These calculated values have been blurred a little, so none is exact

According to approximate HSE06, a vacancy of Hf next to interstitial H in HfSiO4 (space group I41/amd) (remark: the host may rearrange around v_Hf–H_i(+1)) has a binding energy E<sub>b</sub> (energy cost of separating the pair) for V<sub>Hf</sub><sup>×</sup> + H<sub>i</sub><sup>•</sup> → (V<sub>Hf</sub>–H<sub>i</sub>)<sup>•</sup> of 1.41 eV.